Pt4Al5Mn7Mg4 (space group Pmmm) by ML-DFT-r2SCAN => ωp 2.47 eV
Cu3GaSe4 (space group I-42m) by ML-DFT-r2SCAN => ωp 3.64 eV
Sn4Rh3NiSr2 (space group P-4m2) by ML-DFT-r2SCAN => ωp 3.96 eV
AlAu3La3 (space group C2/m) by ML-DFT-r2SCAN => ωp 2.60 eV
Sr16Cu5Sb32Au15 (space group Amm2) by ML-DFT-r2SCAN => ωp 3.11 eV
Zr5Sb3S (space group P63/mcm) by ML-r2SCAN+rVV10 => ωp 2.85 eV
ZnV (space group I41/amd) by ML-DFT-r2SCAN => ωp 3.36 eV
Au2Ag9Ir (space group P-1) by ML-DFT-r2SCAN => ωp 5.00 eV
Fe3Nb2Mg2 (space group R-3m) by ML-DFT-r2SCAN => ωp 2.72 eV
Pd5Ca6Sb (space group Immm) by ML-DFT-r2SCAN => ωp 3.28 eV
Y6As2Te3Se (space group C2/m) by ML-DFT-r2SCAN => ωp 3.14 eV
Sn13Pt2 (space group P-1) by ML-DFT-r2SCAN => ωp 3.70 eV
InZrAu2 (space group Fm-3m) by ML-DFT-r2SCAN => ωp 5.69 eV
Ag6Ca2P5 (space group I4/mmm) by ML-DFT-r2SCAN => ωp 3.03 eV
Y8Ru2Pt3Au3 (space group P-1) by ML-DFT-r2SCAN => ωp 3.22 eV
SnRh2Sr8 (space group P2/c) by ML-DFT-r2SCAN => ωp 1.62 eV
RhPtBaGe2 (space group I-4m2) by ML-DFT-r2SCAN => ωp 3.93 eV
AuMgSr (space group P4/nmm) by ML-DFT-r2SCAN => ωp 4.56 eV
Sr3Ag11 (space group Immm) by ML-DFT-r2SCAN => ωp 4.67 eV
Rh5Ni4Cu2Mg (space group Pm) by ML-DFT-r2SCAN => ωp 4.00 eV
BaAg3Ga (space group P4/nmm) by ML-DFT-r2SCAN => ωp 3.94 eV
Pb2Nb4C3 (space group R-3m) by ML-DFT-r2SCAN => ωp 4.64 eV
Ag6Te2F (space group C2/m) by ML-DFT-r2SCAN => ωp 2.69 eV
La5SnIn4 (space group I4/m) by ML-r2SCAN+rVV10 => ωp 2.81 eV